Machine-learning estimates, not calculations

{"compound": "monoclinic HfO2", "system": "Ag occupying one Hf site immediately neighbouring substitutional B on the Hf site", "method": "ML-estimated HSE06", "binding energy (positive if they attract) (Ag_Hf(-1) + B_Hf(0) → Ag_Hf–B_Hf(-1)) [eV]": 1.35}
{"compound": "bixbyite Y2O3", "system": "Zr substituting for Y beside Mg substituting for Y", "method": "ML-estimated HSE06", "Fermi-level-dependent binding energy at the conduction band's bottom [eV]": -0.08}
{"compound": "alpha-SnO", "space_group": "P4/nmm", "system": "Sr on Sn's site next to interstitial vanadium (V, which isn't a vacancy)", "method": "estimated hybrid DFT (HSE06)", "binding energy (positive if they attract) (Fermi level at the valence band's top) [eV]": 0.15}
{"compound": "wurtzite ZnO", "space_group": "P63mc", "system": "V_Zn vacancy next to an extra, interstitial Li atom", "method": "ML-estimated HSE06", "binding energy evaluated at the valence band's top [eV]": 0.83}
{"compound": "3C-SiC", "system": "Al_Si substitution paired with interstitial F", "method": "ML-predicted HSE06", "charge-conserving binding energy for Al_Si(-1) + F_i(-1) → Al_Si–F_i(-2) [eV]": -0.29}
{"compound": "silicon", "system": "Mn interstitial beside a V_Si vacancy", "method": "ML-HSE06", "binding energy (positive if they attract) (v_Si(-1) + Mn_i(0) → v_Si–Mn_i(-1)) [eV]": 2.93}
{"compound": "2H-MoS2", "space_group": "P63/mmc", "system": "complex of hafnium on the molybdenum site and a molybdenum atom occupying a sulfur site", "method": "surrogate HSE06", "reaction energy gain for Hf_Mo(-2) + Mo_S(+1) → Hf_Mo–Mo_S(-1) [eV]": 1.12}
{"compound": "wurtzite GaN", "system": "Al_Ga-Cl_i pair", "method": "estimated HSE06", "binding energy associated with Al_Ga(0) + Cl_i(+1) → Al_Ga–Cl_i(+1) [eV]": 0.26}
{"compound": "rutile SnO2", "system": "In occupying one Sn site and the In-on-Sn substitution side by side", "method": "ML-predicted HSE06", "binding energy (positive if they attract) (In_Sn(0) + In_Sn(0) → In_Sn–In_Sn(0)) [eV]": 0.73}
{"compound": "zinc-blende ZnTe", "system": "interstitial chlorine beside bromine in place of one tellurium atom", "method": "ML-predicted HSE06", "binding energy (positive if they attract) (Br_Te(+1) + Cl_i(-1) → Br_Te–Cl_i(0)) [eV]": 0.73}
{"compound": "cubic Sc2O3", "space_group": "Ia-3", "system": "P-on-O substitution as a nearest neighbour of Zr on the Sc sublattice", "method": "ML-predicted HSE06", "binding energy (Fermi level at mid-gap) [eV]": 0.63}
{"compound": "B1 MgO", "system": "Na substituting for Mg paired with a Re atom occupying a Mg site", "method": "ML-HSE06", "binding energy (positive if they attract) (Fermi level at the valence band's top) [eV]": 0.96}